Rough figures, taken from calculations and perturbed at random.

As for GaAs on Ge(001) with Sb incorporated on Ge sites at the interface (0.78×10¹⁴ per cm²), the dopant segregation energy (interface minus Ge bulk) with approximate DFT (r2SCAN) comes out at about 0.04 eV.
Approximate hybrid DFT (HSE06) puts the (−1/0) charge transition level below the CBM for the Al–Si complex (Al_Hf–Si_Hf) in m-HfO2 at 4.6 eV.
Within the approximate DFT (r2SCAN) approximation, the migration barrier ΔE_m in all three dimensions (upper limit) for F migration by the interstitial mechanism in TiO2 (P42/mnm, rutile, charge +1) (remark: At the highest saddle the closed shell isn't the lowest electronic state) takes the value about 2.96 eV.
For H in an interfacial interstitial site of the GaAs/Ge(001) heterostructure (1.55×10¹⁴ per cm²) (remark: another sort of site lies lower), the energy of segregation to the interface from within GaAs at the approximate hybrid DFT (HSE06) level of theory is -0.4 eV.
Result for Li in an interfacial interstitial site of the Si0.5Ge0.5/Si(110) heterostructure (1.19×10¹⁴ per cm²) (remark: the alloy is an ordered stand-in), approximate DFT (r2SCAN) level, energy of segregation to the interface from within Si0.5Ge0.5: -0.06 eV.
At the approximate hybrid DFT (HSE06) level, the (+1/+3) charge transition level below the CBM for the Cl–S complex (Cl_O–S_O) in monoclinic Ga2O3 is 2.67 eV.
Approximate r2SCAN+rVV10 with HSE06 band edges | a MoTeSe/PtSe2 van der Waals heterostructure | conduction band offset ΔE_c (positive if lower in the bottom layer) | -0.2 eV
The entry for Si on Sc's site next to Zr on Sc's site in cubic Sc2O3 (Ia-3) records the approximate hybrid DFT (HSE06) binding energy (positive = bound) for neutral defects as 0.4 eV.
For the Ga–N complex (Ga_As–N_As) in zinc-blende GaAs (F-43m, #216), we find the approximate DFT (r2SCAN) (−1/0) charge transition level above the VBM to be 0.40 eV.
Evaluating the segregation energy ΔE_seg vs. bulk for the In-for-Si substitution at plane 3, site 1 (4-fold coordinated by Si) in a-Ti0.33Si0.67-on-Si contact sample 2 with approximate HSE06 + spin-orbit coupling gives -0.42 eV.
In approximate hybrid DFT (HSE06), the binding energy (positive = bound) for neutral defects associated with Cu on Zn's site next to Sn on Zn's site in wurtzite ZnO (P63mc) is about 0.69 eV.
With exchange and correlation described by approximate DFT (r2SCAN), the activation energy of the diffusion coefficient for diffusion of Ni-site Mo via Ni vacancies in fcc Ni is 2.85 eV.
Our approximate hybrid DFT (HSE06) estimate of the migration barrier for 3D percolation for Zn hopping between interstitial positions in zinc-blende BAs (net charge 0) (remark: In r2SCAN a form with the displaced host atom further from the guest, or the host further rearranged, lies up to 0.3 eV below the lowest compact form) is about 0.99 eV.
